ML-r2SCAN+rVV10 with HSE06 band edges gives Fm-3m ThO2(111) on Fd-3m Ge(111), fit 2 a valence offset (film less substrate) of -3.5 eV.
ML-r2SCAN+rVV10 with HSE06 band edges predicts that fcc Ni(111) on hexagonal MoSe2(0001) (remark: this method failed a lab check) has an electron barrier of 0.6 eV.
ML-r2SCAN+rVV10 gives NbZn2Ga in P4/mmm a formation energy of -0.3 eV/atom.
ML-r2SCAN+rVV10 with HSE06 band edges predicts that triclinic Te3SeO8(001) deposited on trigonal SrZn2P2(10-11), lattice match 2 has a valence offset (film less substrate) of -3.1 eV.
ML-r2SCAN predicts that Bi4 Nb2 Ni6 Sb1 Ti10 in Amm2 (remark: without LO-TO splitting) has a highest zone-center phonon of 304 cm-1.
ML-r2SCAN gives B6 Ba12 Br3 Ge2 O26 Yb3 in P21 an electron effective mass of 3 m_e.
an ML model of the study of a defect (r2SCAN, against HSE06's band edges, with one trapped carrier's self-interaction removed) predicts that the point defect Cd_{Y} in Ba9 Ge3 La1 O18 Y3 in C2 (remark: further charges may be stable) has a defect's formation energy in mid-gap, under the growth that favours it of 0.0 eV.
ML-r2SCAN predicts that Ru3Lu on HfSiO4, with 4.5 O/nm² at the interface (remark: a learned potential made the glass; this method failed a lab check) has an effective work function of 4.4 eV.